Predictions of a model fitted to DFT for known or invented materials (not simulated directly):

Compound & Theory & Remark & Work of separation [J/m²] \\
\hline
SrPd$_2$(110)/ZnO(10$\bar{1}$0) junction & ML-r2SCAN+rVV10 & this method failed a lab check & 1.87 \\
YPt$_3$(110)/Co$_2$FeSi(110) junction & ML-r2SCAN+rVV10 & this method failed a lab check & 4.19 \\
tetragonal MoO$_2$(100)/Cu$_3$Sn(001) junction & ML-r2SCAN+rVV10 & this method failed a lab check & 0.79 \\
TiSi(110)/BaMoO$_3$(111) junction & ML-r2SCAN+rVV10 & this method failed a lab check & 2.62 \\
P-4m2 AlInAs2(100) [zincblende (110)] on P63/mmc Ti3AlC2(0001) & ML-r2SCAN+rVV10 & this method failed a lab check & 3.07 \\
BaMgF$_4$(010)/CaO(100) junction & ML-r2SCAN+rVV10 & this method failed a lab check & 0.53 \\
Tl$_2$O(0001)/LaGa$_2$(10$\bar{1}$2) junction & ML-r2SCAN+rVV10 & this method failed a lab check & 1.04 \\
Zr(0001)/SrO(100) junction & ML-r2SCAN+rVV10 & this method failed a lab check & 1.19 \\